ML-r2SCAN + SOC gives LaNa4O(BO3)3 (space group No. 8) a bandgap (r2SCAN, SOC included) of 3.84 eV.
ML-r2SCAN + SOC gives Rb9BaNi2Pb6F27 (space group C2/c) a bandgap (r2SCAN, SOC included) of 3.25 eV.
ML-r2SCAN + SOC gives CaGeTe2 (space group No. 14) a bandgap (r2SCAN, SOC included) of 1.09 eV.
ML-r2SCAN + SOC predicts that RbNa11Rh6F36 (space group No. 143) has a bandgap (r2SCAN, SOC included) of 0.66 eV.